Output of a DFT surrogate for materials that may not exist.

We ran ML-r²SCAN on amorphous SiO2/HfO2 with an oxide layer of 75% Ho and 25% Po (remark: a learned potential made the glass; this method failed a lab check; the HfO2 is largely crystalline) and found that its ΔV_th is -0.66 V. When amorphous SiO2/HfO2 with an oxide layer of 75% Lu and 25% Ga is calculated with ML-r²SCAN (remark: a learned potential made the glass; this method failed a lab check; the HfO2 is largely crystalline), the ΔV_th is -0.17 V.